These calculated values have been blurred a little, so none is exact

When a nearest-neighbor pair of interstitial sodium and substitutional magnesium on the silicon sublattice in alpha-quartz SiO2 (space group P3221) is calculated with approximate HSE06, the binding energy of the complex formed via Mg_Si(-2) + Na_i(+1) → Mg_Si–Na_i(-1) is 2.58 eV.
When the F_O-Sb_Sn pair in rutile SnO2 (space group P42/mnm) is calculated with approximate HSE06, the binding energy in the neutral charge state is -0.49 eV.
We ran approximate HSE06 on Mg on Al's site next to a vacancy of Al in wurtzite AlN (remark: Mg_Al–v_Al can rearrange into a lower defect; v_Al can rearrange into a lower defect) and found that its energy lowering upon pairing, Mg_Al(-1) + v_Al(+1) → Mg_Al–v_Al(0) is 0.5 eV.
We ran approximate HSE06 on La substituting for Zr directly beside one C atom in place of a host O atom in HfZrO4 (space group Pc) (an ordered alloy) and found that its binding energy (positive if they attract) (C_O(0) + La_Zr(-1) → C_O–La_Zr(-1)) is 1.08 eV.